Approximate values: calculated results with some random noise added.

When P63mc InN(0001)A on P-421m BaSe3(100) is treated with approximate r2SCAN+rVV10 with HSE06 band edges, the VBM of InN relative to BaSe3 is -0.5 eV.
Modelling the vacancy–yttrium complex (V_O–Y_La) in hexagonal lanthanum sesquioxide (P-3m1, trigonal) with approximate hybrid DFT (HSE06), one finds that the (−2/0) defect level above the top of the valence band is 4.98 eV.
The change in electron Schottky barrier height obtained with approximate r2SCAN (VASP, relaxed, force limit: 0.01) for substitutional Sn on Si site 1 of plane 4, with 4 Si nearest neighbors, in sample 3 of an amorphous Mo0.33Si0.67 contact to Si is about -0.02 eV.
In the approximate hybrid DFT (HSE06) description of the Si0.5Ge0.5/Ge(001) heterojunction with Cu incorporated interstitially at the interface (1.55×10¹⁴ atoms/cm²) (remark: another sort of site lies lower; the alloy is an ordered stand-in), the E_seg (relative to bulk Si0.5Ge0.5) is 0.0 eV.
This section concerns Pb in place of Ge or Si at the interface of Si on Si0.75Ge0.25(001) (1.66×10¹⁴ per cm²) (remark: the alloy is an ordered stand-in), whose segregation energy from bulk Si in approximate DFT (r2SCAN) is about -0.07 eV.
When the oxygen–oxygen complex (O_Se–O_Se) in 2H-tungsten(IV) selenide is treated with approximate hybrid DFT (HSE06), the E_bind (positive if bound) for neutral pair from neutral constituents is 0.18 eV.
The approximate DFT (r2SCAN) E_bind (positive if bound) for Be_Si^{-2} + Cl_C^{+3} -> (Be_Si-Cl_C)^{+1} for the chlorine–beryllium complex (Cl_C–Be_Si) in 4H-carborundum (P6_3mc, hexagonal) is about 4.52 eV.
The CBM of MgAl2Se4 relative to WS2 that approximate r2SCAN+rVV10 with HSE06 band edges assigns to a MgAl2Se4/WS2 heterobilayer is about 0.7 eV.
Approximate DFT (r2SCAN) predicts the segregation energy from bulk Si for Tl_Ge or Tl_Si at the Si0.75Ge0.25/Si(001) interface (1.69×10¹⁴ atoms/cm²) (remark: the alloy is an ordered stand-in) to be about -0.09 eV.
Approximate DFT (r2SCAN) lowest energy found at a separation of 3.65 Å relative to the nearest-neighbor pair (charge state +2) for the tin–fluorine complex (Sn_Ga–F_O) in monoclinic gallium sesquioxide: about -0.3 eV.
For Al on Ga's site next to N on O's site in β-Ga2O3 (C2/m), we find the approximate hybrid DFT (HSE06) E_bind (positive if bound) for neutral pair from neutral constituents to be 0.12 eV.
The approximate PBE0 E_bind (positive if bound) for O_N^{+1} + H_i^{-1} -> (O_N-H_i)^{0} for the hydrogen–oxygen complex (H_i–O_N) in wurtzite aluminium nitride is about 1.10 eV.
